Output of a DFT surrogate.

When the (10-11) surface of NaTi2(PO4)3 (R-3c) (from the bulk band edges) is calculated with ML-HSE06, the E_vac − E_VBM is 8.9 eV.
When a (112) slab of AlAgH4 (I4_1/a) (from the bulk band edges) is calculated with ML-HSE06, the E_vac − E_VBM is 6.7 eV.
When the (11-2) surface of Bi2ZrO6 (C2/m) (from the bulk band edges) is calculated with ML-r2SCAN, the E_vac − E_VBM is 6.3 eV.
When the (210) surface of Rb2Al3O8 (P4bm) (from the bulk band edges) is calculated with ML-r2SCAN+U, the E_vac − E_VBM is 5.5 eV.
When a (010) slab of HfTiO4 (Cmmm) (from the bulk band edges) is calculated with ML-r2SCAN, the E_vac − E_VBM is 7.5 eV.
When a (100) slab of barium ruthenium trioxide (P2_1/m) (from the bulk band edges) is calculated with ML-HSE06, the E_vac − E_VBM is 4.8 eV.
When a (121) slab of CuLi2PSe4 (I-4) (from the bulk band edges) is calculated with ML-HSE06, the E_vac − E_VBM is 6.2 eV.
When a (100) slab of mullite-type Al2Fe2Bi2O9 (from the bulk band edges) is calculated with ML-r2SCAN+U, the E_vac − E_VBM is 4.8 eV.
When the (001) surface of NaNbF6 (P42/mcm) (from the bulk band edges) is calculated with ML-HSE06, the E_vac − E_VBM is 11.1 eV.
We ran ML-r2SCAN on a (101) slab of CaBaGe (Pnma) (from the bulk band edges) and found that its E_vac − E_VBM is 2.5 eV.
We ran ML-HSE06 on the (11-20) surface of BaGeS3 (R3m) (from the bulk band edges) and found that its E_vac − E_VBM is 6.2 eV.
When the (001) surface of Si4H16Cl4N2S2Pb (P21/c) (from the bulk band edges) is calculated with ML-HSE06, the E_vac − E_VBM is 6.7 eV.
We ran ML-r2SCAN on a (-121) slab of C9H25NOPbSi2 (P-1) (from the bulk band edges) and found that its E_vac − E_VBM is 5.0 eV.
When the (0001) surface of Sc2O3 (R-3c) (from the bulk band edges) is calculated with ML-r2SCAN+U, the E_vac − E_VBM is 4.9 eV.
We ran ML-r2SCAN+U on a (0001) slab of SnCdZnF6 (P-31c) (from the bulk band edges) and found that its E_vac − E_VBM is 6.1 eV.
We ran ML-r2SCAN on a (111) slab of CaMgN2 (P2/c) (from the bulk band edges) and found that its E_vac − E_VBM is 2.7 eV.
When a (001) slab of Re3SiAs6 (I4/mmm) (from the bulk band edges) is calculated with ML-HSE06, the E_vac − E_VBM is 5.2 eV.
We ran ML-HSE06 on a (100) slab of NiHfB2O6 (Pnn2) (from the bulk band edges) and found that its E_vac − E_VBM is 8.5 eV.
We ran ML-HSE06 on a (100) slab of In2CaF8 (C2/m) (from the bulk band edges) and found that its E_vac − E_VBM is 11.2 eV.
When a (001) slab of lutetium orthotantalate (I4_1/a) (from the bulk band edges) is calculated with ML-HSE06, the E_vac − E_VBM is 8.8 eV.
When a (0001) slab of BaPdF6 (R-3) (from the bulk band edges) is calculated with ML-HSE06, the E_vac − E_VBM is 10.6 eV.
We ran ML-r2SCAN on a (111) slab of Sc2GeO5 (C2/c) (from the bulk band edges) and found that its E_vac − E_VBM is 7.3 eV.
When a (001) slab of TcPbO3 (Imma) (from the bulk band edges) is calculated with ML-r2SCAN+rVV10, the E_vac − E_VBM is 4.6 eV.
When a (11-20) slab of AlInO3 (R-3c) (from the bulk band edges) is calculated with ML-HSE06, the E_vac − E_VBM is 8.3 eV.